crystal, symmetry, system, functional, remark, result
Ag(001) on ScPO4(100) (zircon type), -, -, ML-r2SCAN+rVV10 with HSE06 band edges, -, φBn 1.8 eV
P63/mmc GaS(0001) on C2221 Y3TaO7(110), -, -, ML-r2SCAN+rVV10, this method failed a lab check, interface separation energy 0.4 J m⁻²
SrCoGa4, Pmma, -, ML-r²SCAN, -, shear modulus 43 GPa
orthorhombic Na2HfTl2Ni6, "Pmma, orthorhombic", -, ML-r²SCAN, -, bulk resistivity at room temperature 29 μΩ cm
orthorhombic MgTa2O6, "Pbcn, orthorhombic", -, ML-r²SCAN, -, "average lattice thermal conductivity κL at 300 K without isotope scattering (Boltzmann transport equation, r2SCAN) 7 W/(m·K)"
monoclinic HfZrO4(001) [ferroelectric hafnia (100)]/monoclinic GaTe(20-1) interface, -, -, ML-r2SCAN+rVV10 with HSE06 band edges, -, VBO (film relative to the substrate) -3.4 eV
a-GeAsTe (atomic ratio Ge:As:Te = 16:22:62), -, -, ML-r2SCAN+D3, a learned potential made the glass, form. energy 0.1 eV/atom
monoclinic Sr3(VO4)2, "P21/c, monoclinic", -, ML-r²SCAN, -, static dielectric constant κ 12
monoclinic BiSbSeS3, "C2/m, monoclinic", (001) surface, ML-r2SCAN+rVV10, -, E_surf 0.2 J m⁻²
Ti5Si2N8, P-4m2, -, ML-r²SCAN, -, free-carrier plasma frequency 3.8 eV
orthorhombic Zn2SnO4(001) [spinel (100)] covered by tetragonal FeNi(001), -, -, ML-r2SCAN+rVV10 with HSE06 band edges, this method failed a lab check, φBn 0.0 eV
RuSb, P213, (201) surface, ML-PBEsol, -, E_surf 1.4 J m⁻²
"a-PCH (atomic ratio P:C:H = 33:54:13, 2.213 g/cc)", -, -, ML-r2SCAN+rVV10, a learned potential made the glass, energy of formation from the elements 0.3 eV/atom
Ir with C in solid solution (850 K), -, -, ML-r²SCAN, -, ΔG_seg at grain boundaries -1.2 eV
SrSc2Si3O10, P21/m, Sr on Sc's site, ML-DD-RSH-CAM, further charges may be stable, (0/-1) CTL above the VBM 2.2 eV
amorphous Ge27Ga8S54Te11, -, -, ML-HSE06, a learned potential made the glass, predicted band gap excluding tail states 2.3 eV